Mg6HfGeF20 [#29] by ML-HSE06 hybrid DFT -> predicted energy gap including spin-orbit interaction 8.5 eV
C4H10LaClN2O [#2] by ML-HSE06 hybrid DFT -> predicted energy gap including spin-orbit interaction 5.8 eV
Au2NiGa2S4O3 [#9] by ML-GW (G0W0@r2SCAN) -> predicted energy gap including spin-orbit interaction 1.3 eV
InZn12Hf3 [#123] by ML-r2SCAN meta-GGA -> predicted energy gap including spin-orbit interaction 0.0 eV
Na2Ru(NO)(NO2)2Cl3 [P21/m] by ML-HSE06 hybrid DFT -> predicted energy gap including spin-orbit interaction 3.6 eV
Sr3In3Si8 [C2/m] by ML-r2SCAN meta-GGA -> predicted energy gap including spin-orbit interaction 0.0 eV
ScRhGe [Pnma] by ML-r2SCAN meta-GGA -> predicted energy gap including spin-orbit interaction 0.0 eV
MoCsO2 [#14] by ML-r2SCAN meta-GGA -> predicted energy gap including spin-orbit interaction 1.0 eV